LaInO3 (lanthanum indium oxide) [P63cm] was studied in ML-r2SCAN+rVV10, averaged at 300 K, where its mean hole mass equals 3.9 mₑ.
Within ML-DFT-r2SCAN, ordered Rb0.25K0.5Li0.25Pb [Cmcm] is found to have a hole mass of 0.36 m_e.